Approximate values from a learned model for real and hypothetical materials (not first-principles results):

At the ML-r²SCAN+rVV10 with HSE06 band edges level, an I atom occupying a P lattice site (I<sub>P</sub>) in trigonal BaMg<sub>2</sub>P<sub>2</sub> in P-3m1 (remark: further charges may be stable) shows a (+/0) level relative to the valence band maximum of 1.8 eV. According to ML-HSE06, Nb on Ti's site in Zn2Ti3O8 in P4332 (remark: further charges may be stable) has a (+/0) level relative to the valence band maximum of 4.1 eV. According to ML-HSE06, a Mn atom occupying a Cu lattice site (Mn<sub>Cu</sub>) in monoclinic Cu<sub>2</sub>GeSe<sub>2</sub>S in Cc (remark: further charges may be stable) has a (+/0) level relative to the valence band maximum of 0.7 eV. At the ML-HSE06 level, Sb on Ge's site in La3CuGeSe7 in P63 (remark: further charges may be stable) shows a (+/0) level relative to the valence band maximum of 1.3 eV. At the ML-HSE06 level, an As atom occupying a N lattice site (As<sub>N</sub>) in monoclinic Sr<sub>5</sub>Ge<sub>2</sub>N<sub>6</sub> in C2/c (remark: further charges may be stable) shows a (+/0) level relative to the valence band maximum of 0.5 eV. At the ML-HSE06 level, interstitial Cu in CaLa2Sc2Cu2S8 in P21/c (remark: further charges may be stable) shows a (+/0) level relative to the valence band maximum of 1.8 eV. At the ML-HSE06 level, a F atom occupying an O lattice site (F<sub>O</sub>) in Ruddlesden–Popper Ba<sub>3</sub>Zr<sub>2</sub>O<sub>7</sub> (remark: further charges may be stable) shows a (+/0) level relative to the valence band maximum of 4.7 eV. According to ML-HSE06, a Br atom occupying an O lattice site (Br<sub>O</sub>) in monoclinic LuPaO<sub>4</sub> in C2/m (remark: further charges may be stable) has a (+/0) level relative to the valence band maximum of 3.7 eV. According to ML-HSE06, Cl on Se's site in CsTeSe3 in P21/c (remark: further charges may be stable) has a (+/0) level relative to the valence band maximum of 0.4 eV. According to ML-HSE06, Mo on V's site in CaNi(VO4)F in C2/c (remark: further charges may be stable) has a (+/0) level relative to the valence band maximum of 3.4 eV. At the ML-HSE06 level, interstitial Mg in Mg3CdSe4 in Pmmm (remark: further charges may be stable) shows a (+/0) level relative to the valence band maximum of 1.7 eV. According to ML-DD-RSH-CAM, the O vacancy (V<sub>O</sub>) in hexagonal LiAtO<sub>3</sub> in P6<sub>3</sub> (remark: further charges may be stable) has a (+/0) level relative to the valence band maximum of 2.5 eV.